PdSb14As [F-43m] by ML-r²SCAN → incompressibility 47.7 GPa
PdSeO4 (palladium selenate) [C2/c] by ML-r²SCAN+rVV10 → incompressibility 24.9 GPa
Bi4CuOs4SnCo3Te3Se8 [R3] by ML-r²SCAN+rVV10 → incompressibility 118 GPa
PuPO4 [P21/c] by ML-r²SCAN+U+rVV10 → incompressibility 125 GPa